Surrogate-model predictions

Within estimated HSE06, In substituting for Zr adjacent to W substituting for Zr in baddeleyite (zirconia) (remark: shallow levels aren't counted) is found to have a (0/-) CTL below the CBM of 1.47 eV.